# Neural-network predictions for real and hypothetical materials (not calculations)

Cd4Te3S (space group P-4m2, no. 115); ML-r2SCAN+rVV10; κ_L (avg., isotopically pure, 300 K, r2SCAN-BTE) 3.13 W m⁻¹ K⁻¹
TiCu2Al on ZnO(10-10); ML-r2SCAN with HSE06 band edges (remark: this method failed a lab check); n-type barrier height -0.23 eV
Rb3Sb (space group Pcca); ML-r2SCAN+rVV10; CBM effective mass 0.167 m_e
AgInGaAsS2 (space group Imm2, no. 44); ML-DFT-r2SCAN; shear modulus G 22.2 GPa
BaCu2Pt (space group Pmmn), (102) surface; ML-DFT-r2SCAN; E_surf 0.88 J/m²
MgS0.5625Se0.4375/ZnS0.375Se0.625 on Ge(110); ML-HSE06 + SOC (remark: this method failed a lab check); valence-band edge of MgS0.5625Se0.4375 above that of ZnS0.375Se0.625 -0.94 eV
AgGaGeSe4 (space group I-4, no. 82), 300 K; ML-r2SCAN+rVV10; k_L (no isotope scattering) 2.26 W m⁻¹ K⁻¹
In0.625Al0.25Ga0.125As/In0.3125Al0.6875As0.9375Sb0.0625 on InP(001); ML-HSE06 + SOC (remark: this method failed a lab check); valence-band edge of In0.625Al0.25Ga0.125As above that of In0.3125Al0.6875As0.9375Sb0.0625 0.10 eV
a-As45Ga17S10Se28; ML-r2SCAN+rVV10 (remark: a learned potential made the glass); gravimetric density 4.51 g/cm³
Hf3Si2 on c-BN(001); ML-DFT-r2SCAN; interfacial energy per unit area (γ_int) 3.32 J/m²
SrCa3Sb4S8F4 (space group P1, no. 1); ML-r2SCAN+rVV10; shear modulus G 15.4 GPa
LaNb5 (space group P6/mmm, no. 191), paired La-on-Nb and Nb-on-La antisites, charge: 0; ML-DFT-r2SCAN; E_f (close antisite pair) 1.51 eV
Sr3CaSe4 (space group Cmmm, no. 65), La(Ca) center, growth conditions giving the lowest defect formation energy; ML-r2SCAN+rVV10 with HSE06 band edges (remark: further charges may be stable); formation energy for E_F in the middle of the band gap -0.99 eV
PbGd2O5 (space group I-42m, no. 121); ML-DFT-HSE06; estimated band-gap energy 2.52 eV
Ca3BeO4 (space group I-42m, no. 121); ML-r2SCAN, averaged at 300 K, over all directions; direction-averaged hole mass 2.60 m_e
In0.5625Al0.4375As0.4375Sb0.5625/In0.125Al0.875As0.5Sb0.5 on In0.75Al0.25As(001); ML-HSE06 + SOC (remark: this method failed a lab check); conduction-band edge of In0.125Al0.875As0.5Sb0.5 above that of In0.5625Al0.4375As0.4375Sb0.5625 0.27 eV
a-Ge10Sb19Se56Te15; ML-DFT-HSE06 (remark: a learned potential made the glass); estimated band gap excluding tail states 1.76 eV
BaSiTe3 (space group P-3, no. 147); ML-r2SCAN+rVV10; bulk modulus K 23.8 GPa
a-Si0.72Ti0.17Y0.11O1.945; ML-DFT-HSE06 (remark: a learned potential made the glass); estimated E_gap (incl. tail states) 4.79 eV
In2GaO4 (space group Fd-3m, no. 227); ML-DFT-r2SCAN; bare plasma frequency ω_pl 3.63 eV
Cs2GeO3 (space group P-1, no. 2), (1-11) face; ML-DFT-r2SCAN; E_surf 0.26 J/m²
KNpFe2O6 (space group C2/c, no. 15); ML-DFT-r2SCAN; static dielectric constant 13.2
BiPO4 (space group P2_1/c, no. 14), neutral V(O) center, O-rich limit; ML-DFT-r2SCAN; defect formation energy 4.31 eV
Zr3Ta2Sn3 (space group P6_3/mcm, no. 193); ML-DFT-r2SCAN; bare plasma frequency ω_pl 2.47 eV
Ti5MoSn2 (space group P4_2/mcm, no. 132); ML-DFT-r2SCAN; bare plasma frequency ω_pl 2.23 eV
Cr2MoO6 (space group Pccm, no. 49); ML-r2SCAN+U (remark: without LO-TO splitting); maximum zone-center phonon frequency (no LO-TO splitting) 837 cm-1
amorphous Y0.8Zr0.2O1.6/SiGe3 interface; ML-r2SCAN with hybrid band edges (remark: a learned potential made the glass; this method failed a lab check); conduction band discontinuity (Y0.8Zr0.2O1.6 relative to SiGe3) 2.23 eV
TiRh3/3C-SiC(001) Schottky junction; ML-DFT-r2SCAN; interfacial energy per unit area (γ_int) 1.38 J/m²
a-Si0.61Sc0.23Ta0.16O1.965; an ML model of a learned potential; specific mass 3.34 g/cm³
a-Ag15Se54Ta31; ML-r2SCAN+rVV10 (remark: a learned potential made the glass); Young's modulus 49.7 GPa
Im-3m Na(110) on Cmce Ta3I7(001); ML-r2SCAN+rVV10 (remark: this method failed a lab check); ideal work of separation 0.65 J/m²
La0.5Ga0.5AlO3/LaAl0.5Sc0.5O3 on La0.5Y0.5ScO3(001); an ML model of a dielectric-dependent hybrid + SOC (remark: this method failed a lab check); valence-band edge of La0.5Ga0.5AlO3 above that of LaAl0.5Sc0.5O3 -0.15 eV